Estimated by a model fitted to DFT

MgO (space group Fm-3m), P on Mg's site next to Se on O's site | surrogate HSE06 hybrid DFT | binding energy (positive if they attract) (P_Mg(+3) + Se_O(0) → P_Mg–Se_O(+3)) 1.24 eV
corundum alumina, diffusion of interstitial Te, net charge +4 | ML-predicted r2SCAN meta-GGA | migration barrier 3.63 eV
rutile tin dioxide (space group P42/mnm), defect pair of a substitutional Zn impurity at the Sn site and a K interstitial | ML-HSE06 hybrid DFT (remark: shallow levels aren't counted) | transition level above valence band (+1/0) 0.59 eV
monoclinic zirconia (space group P21/c), defect pair of a substitutional Be impurity at the Zr site and a substitutional Hf impurity at the Zr site | estimated HSE06 hybrid DFT | binding energy (positive if they attract) (between neutral defects) 0.09 eV
monoclinic hafnium oxide, defect pair of a substitutional Al impurity at the Hf site and a N interstitial | ML-HSE06 hybrid DFT (remark: shallow levels aren't counted) | transition level above valence band (-2/-4) 4 eV
GaSb (space group F-43m), vanadium migration by the interstitial mechanism, zinc-blende, charge +1 | ML-predicted r2SCAN meta-GGA | migration barrier 0.82 eV
4H-silicon carbide, diffusion of interstitial W, net charge +4 | ML-estimated HSE06 hybrid DFT | migration barrier 2.4 eV
h-boron nitride, defect pair of a substitutional C impurity at the N site and a substitutional In impurity at the B site | ML-estimated HSE06 hybrid DFT | binding energy (positive if they attract) (Fermi level at mid-gap) 0.41 eV
cubic zinc sulfide, defect pair of a substitutional Cd impurity at the Zn site and a K interstitial | estimated HSE06 hybrid DFT (remark: shallow levels aren't counted) | transition level above valence band (+1/-1) 3.16 eV
quartz (silica) (space group P3221), defect pair of a substitutional Cd impurity at the Si site and a substitutional Re impurity at the Si site | ML-estimated HSE06 hybrid DFT | binding energy (positive if they attract) (Cd_Si(-2) + Re_Si(0) → Cd_Si–Re_Si(-2)) 0.39 eV
zircon-type ZrSiO4, defect pair of a Si-site vacancy and a Si-site vacancy | estimated HSE06 hybrid DFT (remark: shallow levels aren't counted) | transition level above valence band (0/-1) 2.32 eV
zinc-blende SiGe, defect pair of a substitutional Mg impurity at the Si site and a Mn interstitial, an ordered alloy | surrogate HSE06 hybrid DFT | binding energy (positive if they attract) (Mg_Si(-1) + Mn_i(+2) → Mg_Si–Mn_i(+1)) 1.49 eV